# Neural-network predictions for real and hypothetical materials (not first-principles results)

crystal & symmetry & system & theory & remark & result \\
\hline
Hf$_{3}$Ti$_{6}$Ga$_{2}$Sb$_{6}$Pt & P3m1, trigonal & - & ML-PBEsol & - & G-modulus 56 GPa \\
TlInTe$_{2}$(110) on a GaP(110) substrate & - & - & ML-r2SCAN+rVV10 with HSE06 band edges & - & E$_{v}$(film) - E$_{v}$(substrate) 0.45 eV \\
ZnSe(100) on a MgAl$_{2}$O$_{4}$(100) substrate & - & - & ML-r2SCAN+rVV10 with HSE06 band edges & - & E$_{v}$(film) - E$_{v}$(substrate) 3.05 eV \\
junction between YScO$_{3}$ and PbTi$_{0.25}$Ge$_{0.75}$O$_{3}$ grown on KTaO$_{3}$(001) & - & - & an ML model of a dielectric-dependent hybrid+SOC & this method failed a lab check & E$_{c}$(second layer) - E$_{c}$(first layer) -3.01 eV \\
fcc Co & - & dilute-limit Ge incorporation & ML-r2SCAN & - & heat of solution with respect to the pure elemental solute -0.37 eV \\
HfNbO2 (10-10) & P63/mmc, No. 194 & - & ML-r2SCAN & - & work function Φ 3.60 eV \\
Co(0001) coating on SiO$_{2}$(110) (rutile type) & - & - & ML-r2SCAN+rVV10 & this method failed a lab check & ideal work of separation (W$_{sep}$) 1.17 J/m² \\
melt-quenched amorphous Zr–Hf–Al–O (19.3 at.% Zr, 11.5 at.% Hf, 3 at.% Al and 66.2 at.% O) & - & - & ML-r2SCAN+rVV10 & a learned potential made the glass & energy of formation ΔE$_{f}$ -3.65 eV/atom \\